Task: estimate the ML-r2SCAN result for a-Si22.6Al15.3Y2.4O35.8N23.9 (remark: a learned potential made the glass).
Answer: formation energy -2.23 eV atom⁻¹

Q: What does ML-r2SCAN give for ScTi6Ge4 (Pm-3m, no. 221)?
A: The modulus of elasticity in shear is 62 GPa.

Task: estimate the ML-r2SCAN result for a dilute Ni solute in bcc Cr.
Answer: solution enthalpy referenced to the pure solute element 0.53 eV

Q: What does ML-HSE06 give for Sr7Mn4O12 (P21/c)?
A: The clamped-ion dielectric permittivity ε(∞) is 4.07.

Q: What does an ML model of a dielectric-dependent hybrid+SOC give for β-Al0.75In0.25GaO3/β-Al0.75Ga1.25O3 on β-Al0.75In0.25GaO3(001) (remark: this method failed a lab check)?
A: The valence band offset Ev(β-Al0.75In0.25GaO3) − Ev(β-Al0.75Ga1.25O3) is 0.02 eV.

Q: What does ML-r2SCAN+rVV10 give for amorphous P21Te79 (remark: a learned potential made the glass)?
A: The Young's modulus E is 19.8 GPa.

Task: estimate the ML-r2SCAN+rVV10 with HSE06 band edges result for the Cr(110)–β-gallia-structured Ga2O3(010) interface.
Answer: electron injection barrier 0.50 eV

Q: What does ML-r2SCAN on a learned potential's paths give for N diffusion via vacancies in ScSbN2 (P4/mmm, no. 123) (path: the easiest)?
A: The Em is 1.05 eV.

Task: estimate the ML-r2SCAN+rVV10 with HSE06 band edges result for In6WO12(0001) on a rhombohedral Al2O3(0001) substrate.
Answer: valence band offset Ev(In6WO12) − Ev(Al2O3) -0.44 eV

Q: What does ML-r2SCAN with HSE06 band edges give for interstitial Zn (Zn_i) in Zn3BeS4 (I-42m, no. 121) (remark: further charges may be stable)?
A: The transition level ε(1+/0) measured from the VBM is 2.67 eV.

Q: What does ML-r2SCAN give for a-SiO2/(Gd,Li)Ox/a-HfO2 (Gd:Li = 75:25 in the interlayer) (remark: a learned potential made the glass; this method failed a lab check; the HfO2 is largely crystalline)?
A: The threshold voltage shift is -0.616 V.

Task: estimate the ML-r2SCAN with HSE06 band edges result for Si replacing P (Si_P) in CdP4 (P2_1/c, no. 14) (optimal growth conditions for forming the defect) (remark: further charges may be stable).
Answer: formation energy with the Fermi level at midgap 0.42 eV

Task: estimate the ML-r2SCAN result for a-Hf29.3Y10.8O29.9N29.9 (remark: a learned potential made the glass).
Answer: DC dielectric constant 23.4

Task: estimate the ML-r2SCAN+rVV10 result for Au5H10Cl2O6 (Cmmm).
Answer: heat of formation -0.63 eV atom⁻¹

Q: What does ML-r2SCAN+rVV10 give for In2SbSe (P4/mmm, no. 123)?
A: The bulk modulus is 61 GPa.

Q: What does ML-HSE06+SOC give for the interface of In0.3125Al0.6875As0.875Sb0.125 with Ga0.6875In0.3125As on a (001) GaAs substrate (remark: this method failed a lab check)?
A: The valence band offset Ev(In0.3125Al0.6875As0.875Sb0.125) − Ev(In0.3125Ga0.6875As) is -0.10 eV.

Q: What does ML-r2SCAN give for Be3Mo deposited on a-ZrO2, with 4.5 interfacial O atoms per nm² (remark: a learned potential made the glass)?
A: The unrelaxed interfacial separation energy per unit area is 3.57 J m⁻².

Q: What does ML-r2SCAN+rVV10 with HSE06 band edges give for rhombohedral Ga2O3(0001) on a SrO(100) substrate, fit 2?
A: The valence band offset Ev(Ga2O3) − Ev(SrO) is -1.38 eV.

Task: estimate the ML-PBEsol result for Mn3Ga2Ge (P6_3/mmc, no. 194).
Answer: electrical resistivity at 300 K 52 μΩ cm

Task: estimate the ML model of a dielectric-dependent hybrid+SOC result for the interface of Sr0.5Pb0.5Sn0.75Ti0.25O3 with SrTiO3 on a (001) SrZr0.25Ti0.75O3 substrate (remark: this method failed a lab check).
Answer: conduction band offset Ec(SrTiO3) − Ec(Sr0.5Pb0.5Sn0.75Ti0.25O3) -0.94 eV

Q: What does ML-r2SCAN+U give for Y2TlTaO6 (P2_1/c, no. 14)?
A: The heat of formation is -3.21 eV atom⁻¹.

Q: What does ML-r2SCAN+rVV10 give for 2L-GeC4N2H4F2 (remark: this method failed a lab check)?
A: The separation work is 0.316 J m⁻².

Q: What does ML-r2SCAN+rVV10 with HSE06 band edges give for NbFeSb(110) on a RbO(011) substrate?
A: The valence band offset Ev(NbFeSb) − Ev(RbO) is 0.37 eV.

Task: estimate the ML-r2SCAN result for SrCr2V2S8 (Imm2) (remark: without LO-TO splitting).
Answer: maximum zone-center phonon frequency (no LO-TO splitting) 435 cm⁻¹

Task: estimate the ML-r2SCAN result for Cu2CdGeSe4 (I-4, no. 82) (remark: without LO-TO splitting).
Answer: maximum zone-center phonon frequency (no LO-TO splitting) 252 cm⁻¹

Q: What does ML-r2SCAN+rVV10 give for Rb2PuBr2F4 (P-1, no. 2)?
A: The valence-band hole effective mass is 7.2 mₑ.

Q: What does ML-r2SCAN+rVV10 with HSE06 band edges give for R-3m RbLuS2(10-14) on P3121 Te(10-10)?
A: The valence band offset Ev(RbLuS2) − Ev(Te) is -0.92 eV.

Task: estimate the ML-r2SCAN result for Cs4Ca3H10 (R3m, no. 160).
Answer: valence-band hole effective mass 2.99 mₑ

Task: estimate the ML-r2SCAN+rVV10 with HSE06 band edges result for 1L-ZrS2/Cd(10-10) (remark: this method failed a lab check).
Answer: electron injection barrier 0.29 eV

Task: estimate the ML-r2SCAN+rVV10 with HSE06 band edges result for tetragonal ZrO2(100) on a Bi2MoO6(120) substrate.
Answer: valence band offset Ev(ZrO2) − Ev(Bi2MoO6) -0.41 eV

Q: What does ML-HSE06 give for a C12H8N2NaO8P(001) slab (P-1, no. 2) (from the bulk band edges)?
A: The IP is 6.86 eV.

Task: estimate the ML-r2SCAN+rVV10 result for a-Y20.3Hf18.7O47.6N13.4 (remark: a learned potential made the glass).
Answer: formation energy -3.31 eV atom⁻¹